Rough figures, taken from calculations and perturbed at random.

What does approximate hybrid DFT (HSE06) give for the (4-/6-) thermodynamic transition level below the conduction band edge of a complex of P on the Si site and P on the Si site in β-Si₃N₄ (P6₃/m, #176) (remark: some electrons of P_Si–P_Si(-4) may be the host's own; P_Si–P_Si(-4) may not be converged; P_Si–P_Si(-6) may not be converged; some electrons of P_Si–P_Si(-6) may be the host's own)? about -0.1 eV.
System: N on B's site next to O on N's site in h-BN (P63/mmc) (remark: some electrons of N_B–O_N(-2) may be the host's own); functional: approximate hybrid DFT (HSE06); (-/2-) thermodynamic transition level below the conduction band edge: 0.71 eV.
Within approximate hybrid DFT (HSE06), the (+/0) thermodynamic transition level below the conduction band edge for a complex of Zn on the Al site and Mg on the Al site in alpha-Al₂O₃ (R3̄c, #167) comes to about 8.04 eV.
In this work, the (3-/4-) thermodynamic transition level below the conduction band edge for a complex of Ta on the Hf site and Al on the Hf site in o-HfO₂ (Pca2₁, #29) (remark: some electrons of Al_Hf–Ta_Hf(-3) may be the host's own; some electrons of Al_Hf–Ta_Hf(-4) may be the host's own; Al_Hf–Ta_Hf(-4) may not be converged) at the approximate hybrid DFT (HSE06) level is about 0.86 eV.
Approximate hybrid DFT (HSE06) predicts the (+/0) thermodynamic transition level below the conduction band edge for a complex of Fe on the Ga site and As on the N site in GaN to be 1.76 eV.
